In place of calculations or measurements, all entries below give a machine-learned model's estimate of what the named method would yield. Some random noise has been added.

The ML-predicted HSE06 functional places the pairing energy (isolated neutral defects minus neutral pair, positive if bound) for the 1NN complex of the B-on-Ge substitution with one Mn atom in place of a host Ge atom in SiGe, ordered as zinc blende (the real alloy is random) at 0.0 eV.
Within the ML-predicted r2SCAN approximation, the best-site segregation energy for In on a host lattice site at the interface of Ni (fcc) on SiGe(110) (remark: an idealized interface) takes the value about -0.82 eV.
[ML-predicted HSE06] The pair dissociation energy (energy needed to split the neutral pair into isolated neutral defects) for a pair of adjacent defects in zinc-blende ZnTe comprising the As-on-Zn substitution and the Ta_Zn substitutional defect is about 1.00 eV.
Within the ML-predicted r2SCAN+rVV10 approximation, the work of adhesion (energy per area to part the interface into relaxed surfaces, leaving the impurity where the energy is lower) for Ag(111) on OsO2(101) (rutile structure) with H impurities at 1.3e15 cm⁻² where the two meet (remark: this method has passed no lab check, and failed one on pairs that react) takes the value about 0.66 J/m².
At the ML-predicted r2SCAN+rVV10 level, the impurity-modified work of separation for the W(110)-on-ZrC(001) (rock salt structure) interface carrying 11.3 O atoms per square nanometre (remark: this method has passed no lab check, and failed one on pairs that react) is 1.2 J/m2.
With the ML-predicted r2SCAN functional, the interface segregation energy for Ge on a host lattice site at the boundary between Si(001) and a film of AuSn (remark: an idealized interface) works out to -0.2 eV.
At the ML-predicted r2SCAN+rVV10 level, the work of separation (relaxed separated slabs minus the joined interface, per unit area, with the impurity on its preferred side) for the interface between Pd(001) and CdF2(111) (fluorite structure) containing 3.2 H atoms per square nanometre (remark: this method failed a lab check: a work of adhesion's change between two substrates) is 0.7 J/m².
ML-predicted HSE06 pair binding strength (energy by which the neutral pair lies below its separate neutral constituents) for a complex of the Mn_i defect and the Co_i defect at nearest-neighbour separation in germanium: 1.5 eV.
The work of separation that ML-predicted r2SCAN+rVV10 assigns to B-ended TiB2(0001) (aluminium diboride structure) coated with Fe(110), with 9.5 atoms/nm² of N at the boundary (remark: this method has passed no lab check, and failed one on pairs that react) is 1.9 J/m².
Note that the ML-predicted r2SCAN segregation energy (dopant energy at the best interface site minus that inside the semiconductor) for Er5Si3 on Si(001) with the Ni interstitial at the interface (remark: an idealized interface) is -1.5 eV.
The ML-predicted HSE06 value of the neutral binding energy (referenced to the two isolated neutral defects, positive if pairing is favoured) for the 1NN complex of the Cl_O substitutional defect with the C-on-Sn substitution in rutile SnO2 is 2.2 eV.
ML-predicted r2SCAN | the Bi(0001)/Ti-ended aluminium diboride-type TiB2(0001) junction incorporating 3.2e14 atoms/cm² of N (remark: not checked against measurements) | relaxed interfacial work of separation | 1.23 J/m2
Note that the ML-predicted r2SCAN relaxed interfacial work of separation for Pb(111) on Ti-ended Mn5Si3-type Ti5Si3(10-11) with an amount of Si equivalent to 1.08 ML between them (remark: not checked against measurements) is 1.0 J/m².
If ML-predicted HSE06 is used for Cr at a site normally held by W directly beside Cl substituting for Se in bulk 2H-WSe2, the resulting neutral-state binding energy is about 1.3 eV.
Here the defect-pair binding energy (all species neutral, positive for attraction) for the nearest-neighbour configuration of O occupying one Si site and Na on the Si sublattice in Si is given by ML-predicted HSE06 as about 3.39 eV.
Result for B at an interstitial site and B on a host lattice site side by side in Ge, ML-predicted HSE06 level, binding energy (energy released when two neutral defects form a neutral pair): 2.3 eV.
For the interfacial dopant segregation energy for one In atom in place of a host Si atom at the boundary between Si(001) and a film of TaB2 (remark: an idealized interface), the ML-predicted r2SCAN value is about -0.49 eV.
The defect-pair binding energy that ML-predicted HSE06 assigns to H at an interstitial site adjacent to a single Se atom replacing Si in SiGe, ordered as zinc blende (the real alloy is random) (remark: all defects neutral) is 1.7 eV.
